Predictions of a model fitted to DFT (not first-principles results)

AlVY$_2$ (space group P4/mmm, No. 123) was studied in ML-r2SCAN meta-GGA, where its hydrostatic bulk modulus equals 64 GPa.

Ba$_2$Bi$_4$InRh$_3$ (space group P$\bar{4}$m2, No. 115) was studied in ML-r2SCAN+rVV10, where its mean interband ε2 from 800 to 2500 nm equals 27.2.

BaGaO$_6$Te (space group P$\bar{3}$1c, No. 163) was studied in ML-r2SCAN meta-GGA, where its magnetic moment equals 0.112 μB per atom.

YSiAs (space group Cmcm) was studied in ML-r2SCAN+rVV10 (remark: probably metallic, and in good metals electrons carry most of the heat), where its minimum lattice thermal conductivity equals 0.91 W/(m K).

Ca$_2$CuFeO$_3$S (space group P4/nmm, No. 129) (T = 300 K) was studied in ML-r2SCAN meta-GGA, where its lattice thermal conductivity equals 2.37 W/(m K).

C12H16AuN4O4 (space group P21/c) was studied in ML-r2SCAN+rVV10 shifted to the HSE06 gap, where its onset of direct absorption at 1 per μm equals 3.61 eV.

Within ML-r2SCAN meta-GGA, Al$_5$Au$_2$Co$_6$Ir$_3$Sr (space group I4/mcm, No. 140) is found to have a states at Fermi level of 0.388 per eV per atom.

CaF$_{12}$Sb$_2$ (space group P2$_1$/m, No. 11) was studied in ML-r2SCAN+rVV10 shifted to the HSE06 gap, where its predicted onset above band gap equals 0.275 eV.